Q: What does ML-r²SCAN with HSE06 band edges give for Ga2AsSb(001) contacted by MgCu2 (remark: this method failed a lab check)?
A: The electron barrier is -0.02 eV.

Task: estimate the ML-r²SCAN with HSE06 band edges result for Ni5Ga3 on Si(111) (remark: this method failed a lab check).
Answer: electron barrier 0.55 eV

Task: estimate the ML-r²SCAN with HSE06 band edges result for YB12 on CdZnTe2(001) (remark: this method failed a lab check).
Answer: electron barrier 0.60 eV

Task: estimate the ML-r²SCAN with HSE06 band edges result for β-Ga2O3(001) contacted by tungsten digermanide (remark: this method failed a lab check).
Answer: electron barrier 0.79 eV

Task: estimate the ML-r²SCAN with HSE06 band edges result for ScCu on InAs(110) (remark: this method failed a lab check).
Answer: electron barrier -0.58 eV

Q: What does ML-r²SCAN with HSE06 band edges give for InGaAs2(110) contacted by ScRu (remark: this method failed a lab check)?
A: The electron barrier is -0.20 eV.

Task: estimate the ML-r²SCAN with HSE06 band edges result for β-Ga2O3(010) contacted by CuGa2 (remark: this method failed a lab check).
Answer: electron barrier 0.68 eV

Q: What does ML-r²SCAN with HSE06 band edges give for zinc telluride (110) contacted by La2Sb (remark: this method failed a lab check)?
A: The electron barrier is 0.61 eV.

Q: What does ML-r²SCAN with HSE06 band edges give for gallium nitride (0001) contacted by Nb3Au (remark: this method failed a lab check)?
A: The electron barrier is 0.55 eV.

Task: estimate the ML-r²SCAN with HSE06 band edges result for YSn3 on Cd2SeTe(001) (remark: this method failed a lab check).
Answer: electron barrier -0.28 eV

Task: estimate the ML-r²SCAN with HSE06 band edges result for aluminum nitride (000-1) contacted by CuAl (remark: this method failed a lab check).
Answer: electron barrier 2.42 eV

Q: What does ML-r²SCAN with HSE06 band edges give for silicon(111) contacted by PdGa5 (remark: this method failed a lab check)?
A: The electron barrier is 0.72 eV.

Task: estimate the ML-r²SCAN with HSE06 band edges result for ReSi on c-BN(110) (remark: this method failed a lab check).
Answer: electron barrier 3.01 eV

Task: estimate the ML-r²SCAN with HSE06 band edges result for 4H-SiC(0001) contacted by Mg3La (remark: this method failed a lab check).
Answer: electron barrier 1.09 eV

Q: What does ML-r²SCAN with HSE06 band edges give for ScIn3 on Si(111), with segregated Cl (remark: this method failed a lab check)?
A: The electron barrier is 0.32 eV.

Task: estimate the ML-r²SCAN with HSE06 band edges result for c-BN(110) contacted by PdSn4 (remark: this method failed a lab check).
Answer: electron barrier 2.25 eV

Q: What does ML-r²SCAN with HSE06 band edges give for PdCoO2 on Si(001), with segregated Pt (remark: this method failed a lab check)?
A: The electron barrier is 0.42 eV.

Task: estimate the ML-r²SCAN with HSE06 band edges result for Pd on SiGe(001) (remark: this method failed a lab check).
Answer: electron barrier 0.75 eV

Q: What does ML-r²SCAN with HSE06 band edges give for ReSi on SiGe(110) (remark: this method failed a lab check)?
A: The electron barrier is 0.72 eV.

Q: What does ML-r²SCAN with HSE06 band edges give for AlGaN2(000-1) contacted by IrGe (remark: this method failed a lab check)?
A: The electron barrier is 2.01 eV.

Task: estimate the ML-r²SCAN with HSE06 band edges result for Sr on AlN(10-10) (remark: this method failed a lab check).
Answer: electron barrier 2.54 eV

Task: estimate the ML-r²SCAN with HSE06 band edges result for InGaAs2(001) contacted by PtSb (remark: this method failed a lab check).
Answer: electron barrier 0.04 eV

Q: What does ML-r²SCAN with HSE06 band edges give for gallium antimonide (001) contacted by Hf2Cu (remark: this method failed a lab check)?
A: The electron barrier is 0.31 eV.

Q: What does ML-r²SCAN with HSE06 band edges give for Hf2Pd on 4H-SiC(000-1) (remark: this method failed a lab check)?
A: The electron barrier is 1.00 eV.